1. ordered Zr2CTe0.5Se0.5 (P-6m2, No. 187): ML-r2SCAN meta-GGA shear modulus of elasticity 104 GPa
2. Pd(111) in contact with ZrN(001) (rock salt type): ML-r²SCAN+rVV10 (remark: this method failed a lab check) work of separation (WoS) 3.58 J/m^2
3. amorphous Pb83Al17 oxynitride with 5% N: ML-r²SCAN+rVV10 (remark: a learned potential made the glass) density ρ 7.48 g/cc
4. NaAlTe2 (Pna21, No. 33), neutral tellurium-site vacancy (VTe), Te-rich: ML-r2SCAN meta-GGA defect formation energy 2.86 eV
5. film of tetragonal TiAl(101) on orthorhombic ScAlN2(010) [wurtzite (10-10)]: ML-r²SCAN+rVV10 with HSE06 band edges (remark: this method failed a lab check) electron injection barrier 1.68 eV
6. Ca2HfGeO2 (Pmmn): ML-r2SCAN meta-GGA ħω_p 1.32 eV
7. RuMgAsS (Pmc21), (100) surface: ML-DFT (PBEsol) work function Φ 4.49 eV
8. BeGeAsP (I212121), interstitial F: an ML model of the study of a defect (r²SCAN+rVV10, against HSE06's band edges) (remark: further charges may be stable) energy of formation of the defect with the Fermi energy at the gap centre, in the growth limit that favours it 3.11 eV